Machine-learning estimates, not calculations

{"formula": "monoclinic HfO2", "sg": "P21/c", "case": "Li on Hf's site next to interstitial N", "xc": "surrogate HSE06", "remark": "shallow levels aren't counted", "location of ε(+2/0) above the valence band edge [eV]": 1.16}